Machine-learning estimates, not calculations

[ML-estimated r²SCAN+rVV10] niobium diselenide (0001)/Ta₄AlC₃ (0001): interfacial work of separation = 2.26 J/m2
[ML-estimated r²SCAN+rVV10] TbZn (111)/aluminum arsenate (0001) (remark: this method failed a lab check: work of separation): interfacial work of separation = 3.57 J/m2
[ML-estimated r²SCAN+rVV10] zirconium trialuminide (001)/Mo₃Ge (100): interfacial work of separation = 3.58 J/m2
[ML-estimated r²SCAN+rVV10] Nb₅N₆ (101̄2)/aluminum fluoride (011̄2) (remark: this method failed a lab check: work of separation): interfacial work of separation = 1.08 J/m2
[ML-estimated r²SCAN+rVV10] yttrium (0001)/X1 oxyorthosilicate-type lanthanum oxyorthosilicate (1̄01) (remark: this method failed a lab check: a work of adhesion's change between two substrates): interfacial work of separation = 1.49 J/m2
[ML-estimated r²SCAN+rVV10] I41md TaAs(101) on R-3m RbTmS2(0001) (remark: this method failed a lab check: work of separation): interfacial work of separation = 0.36 J/m2
[ML-estimated r²SCAN+rVV10] silicon carbide (110) [F4̄3m]/sodium chloride (100): interfacial work of separation = 0.48 J/m2
[ML-estimated r²SCAN+rVV10] tetrairon nitride (100)/palladium diarsenide (100): interfacial work of separation = 3.14 J/m2